ML estimates for materials that may not exist (not simulated directly).

[ML-r²SCAN] C6HfTi5 [No. 12], (10-1) surface plane: E_vac − EF = 4.47 eV
[ML-r2SCAN+rVV10] Ba2Br6Pb [No. 2]: estimated VBM–CBM gap = 3.89 eV
[ML-r2SCAN+rVV10] CdO6Ta2 [No. 60], (210) surface plane: E_vac − E_VBM = 7.42 eV
[ML-r²SCAN] Mg3Pt2Y4 [No. 10]: estimated VBM–CBM gap = 0.00 eV
[an ML model of a learned potential] As36Si6Se18S40 glass: density = 3.19 g cm⁻³
[ML-r2SCAN+rVV10] GeLi2MgSe4 [No. 31]: modulus of elasticity in shear = 14.3 GPa
[ML-r2SCAN+rVV10] 68.1Al2O3–27.6SiO2–4.3B2O3 glass (mol%) (remark: a learned potential made the glass): formation energy per atom = -3.13 eV per atom
[ML-HSE] AlIn4N5 [No. 8], C dopant on a N site (C_N) (remark: further charges may be stable): ε(0/+) − Ev = 0.47 eV